Estimates, from a fitted model

Among its properties, the Pd-Rh-Sn compound PdRhSn<sub>5</sub> has an ML-estimated Debye temperature Θ_D of 254 K.
The tabulated ML-estimated compression modulus of Li3AlAs2 is 44.4 gigapascals.
At room temperature, cesium zinc silver fluoride (Cs<sub>2</sub>Zn<sub>3</sub>AgF<sub>7</sub>) has an ML-estimated bulk modulus of 68 GPa.
So the ML-estimated formation enthalpy per atom of LiCeF4 is -4.00 eV per atom.
Y<sub>2</sub>H<sub>6</sub>Se (No. 225)? ML-estimated lattice parameter is 7.16 Å.
Keep in mind that the ML-estimated phononic thermal conductivity of calcium telluride (CaTe<sub>2</sub>) is 1.86 W/(m K).
The ML-estimated static dielectric constant of Al4TiO8 takes the value 20.
Using AlB<sub>3</sub>N<sub>4</sub>? Its ML-estimated energy gap is 5.91 electronvolts.
The room-temperature ML-estimated static dielectric constant ε_s of Co<sub>2</sub>CO<sub>4</sub> comes to 10.4.
lithium gallium silicide (Li<sub>4</sub>Ga<sub>8</sub>Si<sub>15</sub>) is characterized by an ML-estimated band-gap energy of 1.0 electron-volts.
Under ambient conditions, gallium antimonide (Ga<sub>2</sub>Sb) has an ML-estimated thermal conductivity of 15.5 W m⁻¹ K⁻¹.
iridium bismuth oxide (Ir<sub>0.27</sub>Bi<sub>0.73</sub>O<sub>2</sub>) datasheet
ML-estimated formation energy (typ.): -1.06 eV/atom
Update: neodymium chromium selenide (NdCrSe<sub>3</sub>) ML-estimated bulk modulus is 92 GPa.
Property summary for potassium magnesium tin arsenide (K<sub>2</sub>Mg<sub>3</sub>SnAs<sub>4</sub>): ML-estimated band gap, 1.15 eV.
Pm-3m PrSi3 (room temperature) — ML-estimated a lattice parameter: 3.856 Å
GdB2 is associated with an ML-estimated elastic constant C13 of 47.8 GPa.